Surrogate-model predictions

Q: What does ML-r2SCAN meta-GGA give for diffusion of the Al_Si-V_Si complex in fluorite-type CoSi2?
A: The migration barrier is 1.96 eV.

Q: What does surrogate r2SCAN meta-GGA give for interstitial N diffusion in monoclinic ZrO2 (-1 charge state)?
A: The migration barrier is 1.96 eV.